Estimates from a network trained on simulations for possibly hypothetical materials (not simulated directly).

Formula, Symmetry, Theory, Interband contribution to ε2 at 2 eV
Ca₄Ir₃Pd₉, "Cmmm, orthorhombic", ML-DFT (r2SCAN), 18.8
Zr₂Be₃FeCu₄Si₄, "Cmmm, orthorhombic", ML-DFT (r2SCAN), 19.6
ThMg3Ru4, R-3m, ML-DFT (r2SCAN), 17.0
Au₉InSn₂, "P1̄, triclinic", ML-DFT (r2SCAN), 15.8
Sb₃Mo₂PdSe₁₂, "C2/m, monoclinic", ML-r2SCAN+rVV10, 11.2
RbPtF₆, "R3̄, rhombohedral", ML-DFT (r2SCAN), 0.516
Sc₂Ir₄SnSb₃, "P4̄m2, tetragonal", ML-DFT (r2SCAN), 16.6
Au₈ZnIn₂, "Immm, orthorhombic", ML-DFT (r2SCAN), 10.4
Sr₂RhAg, "P2₁/m, monoclinic", ML-DFT (r2SCAN), 14.7
Y₂Rh₃Si, "R3̄m, rhombohedral", ML-DFT (r2SCAN), 23.3
Ba₂Mg₁₂MnAl₃Rh₂, "C2/c, monoclinic", ML-DFT (r2SCAN), 19.6
La₃IrAu₂, "Cmmm, orthorhombic", ML-DFT (r2SCAN), 15.3
Pt₄Bi, "Cmmm, orthorhombic", ML-DFT (r2SCAN), 28.8
ZrTa3Al2Mo3C3, R3m, ML-DFT (r2SCAN), 19.4
LiAgAl₄, "P6̄m2, hexagonal", ML-DFT (r2SCAN), 31.4
La6GaSi8, Aea2, ML-DFT (r2SCAN), 16.9